Neural-network predictions for materials that may not exist:

melt-quenched amorphous Ta35N12H53 (2.211 g/cm3) by ML-r2SCAN+rVV10 (remark: a learned potential made the glass) → Young's modulus E 187 GPa
amorphous Ti60Sb40 oxide by ML-r2SCAN+rVV10 (remark: a learned potential made the glass) → Young's modulus E 99 GPa